These notes report only estimates from a machine-learned model of what the named methods would give, not calculations or measurements. Some random noise has been added.

As for the Cr-Sc pair (Cr_Ge–Sc_Ge) in zinc-blende Si0.5Ge0.5 (ordered alloy phase), the complex binding energy (neutral defects, isolated defects minus complex) with ML-hybrid DFT (HSE06) comes out at 0.9 eV.
With exchange and correlation described by ML-hybrid DFT (HSE06), the E_bind (> 0 is attractive) for neutral pair from neutral constituents for a Pt substitutional neighboring a Fe substitutional in elemental silicon-I is 0.6 eV.
System: the complex formed by substitutional Nb and interstitial O in germanium; functional: ML-hybrid DFT (HSE06); binding energy for neutral pair from neutral constituents (positive if bound): 2.17 eV.
The ML-hybrid DFT (HSE06) result for the pairing energy (isolated defects minus complex) for neutral defects of the Cu_i-Nb_i complex in zinc-blende Si0.5Ge0.5 (F-43m, cubic, atomically ordered alloy) is 0.5 eV.
The ML-hybrid DFT (HSE06) prediction for the interstitial trapping energy (energy before capture minus energy after, neutral charge states throughout) of a monovacancy with two Si substituted in its first shell in α-germanium with one hafnium atom in an interstitial position attached is 3.6 eV.
For reference, the ML-hybrid DFT (HSE06) association energy for neutral pair from neutral constituents (positive means attraction) for In on Si's site next to interstitial vanadium in diamond cubic Si (Fd-3m) is 1.7 eV.
The predicted full dissociation energy (cost of separating the cluster into a vacancy and individual dopants, all neutral) for the In3NV cluster in Ge, using ML-hybrid DFT (HSE06), is 4.5 eV.
If you need the binding energy of the complex for neutral defects (isolated defects minus complex) for a Ba substitutional neighboring interstitial B in diamond-cubic Ge, ML-hybrid DFT (HSE06) gives about 2.7 eV.
According to ML-hybrid DFT (HSE06), the binding energy Eb (neutral pair from neutral constituents, energy cost of separating the pair) for Re on Si's site next to interstitial O in diamond cubic Si (Fd-3m) equals 0.1 eV.
For a beryllium–carbon defect pair (Be_Si–C_i) in Si, the binding energy (positive if they attract) (between neutral defects) expected from ML-hybrid DFT (HSE06) is 2.04 eV.
The table lists the ML-hybrid DFT (HSE06) binding energy of the complex for neutral defects (> 0 is attractive) for Sr_{Ge}–Taᵢ in zinc-blende SiGe (ordered arrangement of the alloy atoms) as 2.3 eV.
We consider substitutional vanadium on the germanium site next to substitutional sulfur on the germanium site in zinc-blende SiGe (an ordered alloy), for which the ML-hybrid DFT (HSE06) association energy (positive if bound) for neutral defects is 0.9 eV.
